Within ML-r2SCAN+rVV10 with HSE06 band edges, the trigonal SiO₂(101̄0)/Ba₃V₂O₈(011̄2) heterointerface is found to have a valence offset (film less substrate) of -1.18 eV.
Within ML-r2SCAN, K2Ti6O13 (C2/m) is found to have a mean lattice thermal conductivity with one isotope of each element at 300 K by the Boltzmann equation in r2SCAN of 3.5 W/(m K).
the RuAl(110)–ML MoSi₂N₄ interface was studied in ML-r2SCAN+rVV10, where its unrelaxed work of separation equals 0.42 J/m².
Within ML-r2SCAN with HSE06 band edges, HfRu on GaP(110) (remark: this method failed a lab check) is found to have an electron barrier of 1.07 eV.
GeBe3 (Pm-3m) was studied in ML-r2SCAN, where its bulk modulus equals 110 GPa.
amorphous BO₀.₉₁N₀.₃₉ in contact with 4H-SiC was studied in ML-r2SCAN with hybrid band edges (remark: a learned potential made the glass; this method failed a lab check), where its electron barrier equals 3.44 eV.
RuRhZn₆ (Fm3̄m, cubic) was studied in ML-r2SCAN, where its plasma frequency equals 4.73 eV.
Within ML-r2SCAN+rVV10 with HSE06 band edges, Cu(001) on SrMoO4(001) (scheelite structure) is found to have an electron barrier of 0.80 eV.
the AlInN₂(100) [wurtzite (11-20)]/Y₂O₃(110) heterointerface was studied in ML-r2SCAN+rVV10 with HSE06 band edges, where its valence offset (film less substrate) equals 1.68 eV.
Within an ML model of a dielectric-dependent hybrid+SOC, the β-Al₀.₇₅In₀.₅Ga₀.₇₅O₃/β-Ga₂O₃ heterojunction (substrate: β-Al₀.₇₅Ga₁.₂₅O₃(001)) (remark: this method failed a lab check) is found to have a hole barrier from the first layer into the second of 0.19 eV.
Within ML-HSE06+SOC, the In₀.₅Al₀.₅As₀.₃₇₅P₀.₆₂₅/InP heterojunction (substrate: Si(001)) (remark: this method failed a lab check) is found to have a hole barrier from the first layer into the second of -0.16 eV.
The (0001) surface of LuZrZn4 (P6/mmm) was studied in ML-r2SCAN, where its surface energy equals 1.54 J/m².
Within ML-r2SCAN, a dilute solid solution of ruthenium in face-centered cubic palladium is found to have a heat of solution from its element of 0.49 eV.
Within ML-r2SCAN+rVV10, SrO–SiO₂–In₂O₃ glass (49.5 mol% SrO, 40.7 mol% SiO₂, 9.9 mol% In₂O₃) (remark: a learned potential made the glass) is found to have a formation energy of -2.94 eV/atom.
Within an ML model of a dielectric-dependent hybrid+SOC, La0.5Bi0.5AlO3/SrHfO3 on NdGaO3(001) (remark: this method failed a lab check) is found to have an electron barrier from the first layer into the second of 1.50 eV.
ZnCo2F6 (P-31m) was studied in ML-HSE06, where its electronic permittivity equals 2.40.
The (1 0 0) face of MnCr₂O₄ (manganese chromite) (Fd3̄m, cubic) was studied in ML-r2SCAN, where its surface energy equals 1.51 J/m².
Within ML-HSE06+SOC, the InGaSb (In fraction 0.25)/In₀.₃₇₅Ga₀.₆₂₅As₀.₃₇₅Sb₀.₆₂₅ heterojunction (substrate: In₀.₄₃₇₅Al₀.₅₆₂₅Sb(001)) (remark: this method failed a lab check) is found to have an electron barrier from the first layer into the second of -0.29 eV.
CaCd₂Hg₃Pd₇Au₄ (Pc, monoclinic) was studied in ML-r2SCAN, where its formation energy equals -0.33 eV per atom.
Within ML-r2SCAN with hybrid band edges, amorphous Tm1Se0.91N0.39 on InP (remark: a learned potential made the glass; this method failed a lab check; 4f levels left out) is found to have an electron barrier of 1.52 eV.
Fe6Zn2C (Pmna) was studied in ML-r2SCAN (remark: without LO-TO splitting), where its highest zone-center phonon equals 656 cm⁻¹.
Sc₆SiRh₂S₁₃ (Pma2, orthorhombic) was studied in ML-r2SCAN, where its bulk modulus equals 79 GPa.
Within ML-r2SCAN, the (001) surface of Pr2PdO4 (Cmce) (remark: 4f levels left out) is found to have an ionization energy of 5.09 eV.
a film of hexagonal BN(0001) on Zr₂InN(0001) was studied in ML-r2SCAN+rVV10 (remark: this method failed a lab check), where its work of separation equals 1.03 J/m².
The (2 0 3̄) face of Rb₁₄Ba₇Fe₇I₂F₄₇ (C2/m, monoclinic) was studied in ML-r2SCAN, where its surface energy equals 0.30 J/m².
Within ML-r2SCAN+rVV10 with HSE06 band edges, Se on As's site in TlBi6AsSe12 (C2/m) (in the growth that favours it most) (remark: further charges may be stable) is found to have a formation energy with Fermi level in mid gap of 0.45 eV.
CsF₂ (I4/mmm, tetragonal) was studied in ML-r2SCAN+rVV10, where its formation energy equals -2.12 eV per atom.
Within ML-r2SCAN+rVV10, Mg4Te3Se (Pmm2) (remark: without LO-TO splitting) is found to have a highest zone-center phonon of 292 cm⁻¹.
Within ML-r2SCAN with HSE06's shift, Al₀.₅₈Hf₀.₂₁La₀.₂₁O₁.₄₄N₀.₁₁ glass (remark: a learned potential made the glass; this method failed a lab check) is found to have an estimated Tauc gap of 5.10 eV.
Within ML-HSE06+SOC, the AlGaN (Al fraction 0.75)/In₀.₂₅Al₀.₆₈₇₅Ga₀.₀₆₂₅N heterojunction (substrate: GaN(0001)) (remark: this method failed a lab check) is found to have an electron barrier from the first layer into the second of -0.90 eV.
Cs4Ga6Sn6O23 (P-31c) was studied in ML-r2SCAN, where its electronic permittivity equals 3.16.
Within ML-HSE06+SOC, the In₀.₆₂₅Al₀.₁₈₇₅Ga₀.₁₈₇₅As/GaAsSb (Sb fraction 0.4375) heterojunction (substrate: In₀.₆₈₇₅Ga₀.₃₁₂₅P(001)) (remark: this method failed a lab check) is found to have a hole barrier from the first layer into the second of -0.44 eV.